Estimates, from a fitted model

Columns: ML-estimated formation enthalpy [eV/atom]; ML-estimated Young modulus [GPa]; ML-estimated average atomic volume [Å^3]; ML-estimated Debye temperature θ_D [K]
Zn15As6P4 = -0.31, 83, 19.49, 290
Pd₂AlSc = -0.94, 116, 15.90, 281
NdBiS = -1.56, 80, 26.7, 207
Nb5Pb3 = -0.04, 129, 20.0, 227
Pt₂GaCr = -0.49, 169, 14.48, 239
Fe1.2Ti1.8O4 = -2.66, 155, 11.09, 533
PbIr0.9Ti0.1O3 = -1.14, 111, 13.16, 261
NdCr13 = 0.11, 201, 13.27, 473
FeRb₄S₃ = -1.19, 22.0, 32.9, 169
Cd₂C₆ = 0.55, 101, 13.97, 326
Zr3Fe4O12 = -2.67, 213, 11.25, 565
Ga₇Si₃ = -0.02, 97, 19.28, 339
Mn₂LaO₄ = -2.69, 151, 12.35, 421
GeFe₂ = -0.08, 140, 12.34, 362
W2BaSe2O11 (P-1) = -1.93, 69, 14.89, 273
Rb₂SeO₃ = -1.66, 28.4, 21.0, 202
Cs5RbTbHgBr11 = -1.88, 14.7, 40.7, 107
Cr4GeO8 = -2.26, 258, 10.05, 651
BaPdF6 = -2.55, 55, 14.28, 261
Nb3Cu4 = 0.00, 181, 14.49, 364
CsTcW2O10 = -2.00, 62, 15.80, 248
As₃N₅ = 0.38, 107, 13.68, 395
As₂F = -0.81, 28.3, 21.2, 201
BiAg₃Se₃ = -0.20, 25.5, 24.1, 127